formula & functional & remark & separation work [J m-2] \\
\hline
WS2(0001) with a ScS(100) overlayer & ML-r2SCAN+rVV10 & this method failed a lab check & 0.58 \\